These calculated values have been blurred a little, so none is exact

| Compound | Symmetry | System | Functional | Remark | Result |
|---|---|---|---|---|---|
| polar orthorhombic HfO2 | Pca21 | Ti replacing a Hf atom beside a Sc atom occupying a Hf site | approximate HSE06 | the host may rearrange around Sc_Hf–Ti_Hf(+1); the host may rearrange around Sc_Hf(+1) | fixed-charge binding energy for Sc_Hf(+1) + Ti_Hf(0) → Sc_Hf–Ti_Hf(+1) 0.25 eV |
| α-Al2O3 | - | nearest-neighbour configuration of Y at a site normally held by Al and an empty Al lattice site | approximate HSE06 | the host may rearrange around Y_Al–v_Al(+3); Y_Al–v_Al can rearrange into a lower defect; v_Al(+3) can rearrange into a lower defect; the host may rearrange around v_Al(+3); v_Al can rearrange into a lower defect | complex binding energy with E_F at the valence band's top 0.48 eV |